Neural-network predictions for real and hypothetical materials (not calculations)

With ML-r2SCAN+rVV10 with HSE06 band edges, we obtain for the MoC (11-20)/MgAl2Se4 (0001) contact (remark: this method failed a lab check) a ΦBn of 0.27 eV. With ML-DFT (r2SCAN), we obtain for c-BN (001) contacted by CuS2 an areal energy density of the interface of 3.43 J/m^2.